Neural-network predictions for possibly hypothetical materials (not simulated directly):

Compound & Symmetry & Functional & Remark & Result \\
\hline
amorphous Hf44Al35La21 oxide & - & ML-r2SCAN+rVV10 & a learned potential made the glass & mean bond distance 2.130 Å \\
SrIrO3 & Pnma, no. 62 & ML-r²SCAN & - & energy of zero-point lattice vibrations 55.2 meV atom⁻¹ \\
Rb2PbTe3O12 & R-3m, no. 166 & ML-r2SCAN shifted to the HSE06 gap & - & direct-transition absorption coefficient α(589 nm) 0.0 per μm \\
K2NaIn3I6 & C2/m, no. 12 & ML-r2SCAN+rVV10 & - & estimated direct gap E_g,dir with spin-orbit coupling included 2.57 eV \\
Zr4Ti6Cr3CuAg4 & P4/mmm, no. 123 & ML-r²SCAN & - & elastic tensor component C13 89 GPa \\
La12Lu2Zn5In3Rh & C2/m, no. 12 & ML-r²SCAN & - & minimum principal-axis bare plasma energy ħω_p,min 1.62 eV \\
Mg3AcCu2O8 & Amm2, no. 38 & ML-r²SCAN & - & magnetic moment 0.001 μB/atom \\
CuHf8Ga2 & Immm, no. 71 & ML-r²SCAN & - & density of states at the Fermi energy 0.74 per eV per atom \\
AlSb/Zn0.5625Cd0.4375Se heterojunction, pseudomorphic on Hg0.25Cd0.75S(001) & - & ML-HSE06+SOC & - & estimated bandgap of Zn0.5625Cd0.4375Se 1.79 eV \\
TlAgMn2Cl6 & R3, no. 146 & ML-r2SCAN+rVV10 shifted to the HSE06 gap & - & refractive index at a wavelength of 589 nm 1.98 \\
C4H9B5Y2O15 & Cc, no. 9 & ML-r2SCAN+rVV10 shifted to the HSE06 gap & - & E_onset (direct absorption, α = 10/μm) 7.58 eV \\
Al31CrO48 & R3, no. 146 & ML-r²SCAN & - & energy by which FM order is favored over the best competing order 0 meV per magnetic atom \\